{"compound": "LaAl2N3", "space_group": "Cmc2_1", "system": "(010) surface", "method": "ML-r2SCAN", "ionization energy [eV]": 3.62}
{"compound": "amorphous W48Ge29Co23 oxide", "method": "ML-r2SCAN+rVV10", "remark": "a learned potential made the glass", "Young's modulus [GPa]": 42.3}
{"compound": "Pb (111)/monolayer HfS2 junction", "method": "ML-r2SCAN+rVV10 with HSE06 band edges", "remark": "this method failed a lab check", "electron barrier [eV]": 0.25}
{"compound": "cubic PdCu3 (100)/β-Li3Sb (100) Schottky contact", "method": "ML-r2SCAN+rVV10 with HSE06 band edges", "remark": "this method failed a lab check", "electron barrier [eV]": 0.71}
{"compound": "cubic YPd3 (111)/half-Heusler NbFeSb (100) Schottky contact", "method": "ML-r2SCAN+rVV10 with HSE06 band edges", "remark": "this method failed a lab check", "electron barrier [eV]": 0.52}
{"compound": "zirconium silicate (ZrSiO4)", "space_group": "I4_1/a", "system": "magnesium-on-silicon substitution (Mg(Si))", "method": "ML-HSE06", "remark": "further charges may be stable", "transition level above valence band (0/-1) [eV]": 0.75}
{"compound": "Cu16Hg8B7SiTe32", "space_group": "I-42m", "method": "ML-HSE06", "predicted band gap [eV]": 0.00}
{"compound": "Ni23P6", "space_group": "Fm-3m", "method": "ML-r2SCAN", "predicted band gap [eV]": 0.00}
{"compound": "Na3Fe5O12", "space_group": "I4_1/acd", "method": "ML-r2SCAN+U", "formation energy [eV per atom]": -1.45}
{"compound": "C15H18N4O3", "space_group": "P21", "system": "(100) surface", "method": "ML-r2SCAN", "ionization energy [eV]": 5.13}
{"compound": "B17H14ClFN2O", "space_group": "P-1", "method": "ML-HSE06", "predicted band gap [eV]": 4.58}
{"compound": "Ti4O3N2", "space_group": "P3", "method": "ML-r2SCAN", "remark": "without LO-TO splitting", "highest zone-center phonon [cm⁻¹]": 669}
{"compound": "BaMo3O8", "space_group": "P-1", "method": "ML-r2SCAN+U", "bulk modulus [GPa]": 96}
{"compound": "amorphous 65.8Ga2O3·23.9TiO2·5.1B2O3·5.1SnO2", "method": "ML-r2SCAN+rVV10", "remark": "a learned potential made the glass", "density [g/cm³]": 4.91}
{"compound": "LaZn5/c-BN (110) stack", "method": "ML-r2SCAN with HSE06 band edges", "remark": "this method failed a lab check", "electron barrier [eV]": 2.22}
{"compound": "Ni2CoWO6", "space_group": "P-1", "system": "(100) surface, from the bulk band edges", "method": "ML-r2SCAN+U", "ionization energy [eV]": 5.64}